Surrogate-model predictions

When Cmcm CaAg(010) on P42/mnm TiO2(100) is calculated with ML-predicted r2SCAN+rVV10 (remark: this method failed a lab check: work of separation), the ideal work of separation is 1.59 J/m2.